These calculated values have been blurred a little, so none is exact

Crystal  Symmetry  System  Method  Remark  Result
tetragonal SrTiO3  -  migration of the Cl interstitial, 1+ charge state  approximate DFT (r2SCAN)  -  three-dimensional migration energy 1.61 eV
zinc-blende BN  -  migration of the In interstitial, 3+ charge state  approximate DFT (r2SCAN)  In r2SCAN a form with the displaced host atom further from the guest, or the host further rearranged, lies up to 0.3 eV below the lowest compact form  three-dimensional migration energy 4.49 eV
zircon-type HfSiO4  -  migration of the Ta interstitial, 2+ charge state, unpaired electrons: 1  approximate DFT (r2SCAN)  -  migration energy along [0 0 1] 0.52 eV
zinc-blende InP  -  migration of the Ga interstitial, 3+ charge state  approximate hybrid DFT (HSE06)  -  three-dimensional migration energy 1.47 eV
ZrSiO4  I41/amd  Ta migration by the interstitial mechanism, zircon-type, charge +5  approximate hybrid DFT (HSE06)  -  migration energy along [0 0 1] 1.56 eV
bulk 2H-WSe2  -  migration of the O interstitial, neutral charge state  approximate hybrid DFT (HSE06)  -  migration barrier within the (0 0 1) plane 1.77 eV
Ta  Im-3m  C migration by the interstitial mechanism, bcc  approximate DFT (r2SCAN)  -  three-dimensional migration energy 2.03 eV
SnO  P4/nmm  H migration by the interstitial mechanism, tetragonal, charge +1  approximate hybrid DFT (HSE06)  -  migration barrier within the (0 0 1) plane 0.38 eV
bixbyite In2O3  -  migration of the Cu interstitial, 2+ charge state, unpaired electrons: 1  approximate DFT (r2SCAN)  -  three-dimensional migration energy 0.75 eV
fluorite-type CaF2  -  migration of the In interstitial, 1+ charge state  approximate DFT (r2SCAN)  r2SCAN's barrier changed by -0.34 eV from the smaller supercell to the larger, so it may not be converged in the cell's size  three-dimensional migration energy 1.94 eV
HfO2  P21/c  In migration by the vacancy mechanism, monoclinic, on Hf's site, paired with a vacancy of Hf, charge -5  approximate DFT (r2SCAN)  The guest and the vacancy have formal charges of one sign, so they may repel, and be kept together only by the definition  migration energy along [0 0 1] 3.02 eV
hcp Co  -  vacancy-assisted diffusion of substitutional Mn on Co sites  approximate DFT (r2SCAN)  -  three-dimensional migration energy 1.27 eV
hexagonal La2O3  -  migration of the vanadium interstitial, 2+ charge state, unpaired electrons: 3  approximate hybrid DFT (HSE06)  The lowest form's or the saddle's largest moves, in the smaller cell and then in HSE06, add up to over 0.8 Å, so HSE06's value is less sure  migration barrier within the (0 0 1) plane 1.88 eV
zinc-blende GaAs  -  vacancy-assisted diffusion of substitutional Ge on Ga sites, 2- charge state  approximate DFT (r2SCAN)  -  three-dimensional migration energy 1.88 eV
monoclinic ZrO2  -  vacancy-assisted diffusion of substitutional Cl on O sites, 3+ charge state  approximate hybrid DFT (HSE06)  -  migration barrier within the (1 0 0) plane 2.19 eV
rutile SnO2  -  migration of the Cu interstitial, 2+ charge state, unpaired electrons: 1  approximate DFT (r2SCAN)  -  migration energy along [0 0 1] 0.54 eV